Approximate values from a learned model for possibly hypothetical materials:

a CuInTe$_2$ (001) (I$\bar{4}$2d)/Bi$_2$O$_2$Te (103) (I4/mmm) junction was studied in ML-r²SCAN+rVV10, where its interface dipole potential equals 0.82 eV.

a Cs$_2$P$_3$ (100) (Fmmm)/AlP (110) (F$\bar{4}$3m) junction was studied in ML-r²SCAN+rVV10, where its interface dipole potential equals -1.95 eV.

Within ML-r²SCAN+rVV10, a BN (110) (F$\bar{4}$3m)/4H SiC (11$\bar{2}$0) junction is found to have an interface dipole potential of 0.19 eV.

Within ML-r²SCAN+rVV10, Im-3m Na(100) on P21/c ZrO2(110) is found to have an interface dipole potential of 0.15 eV.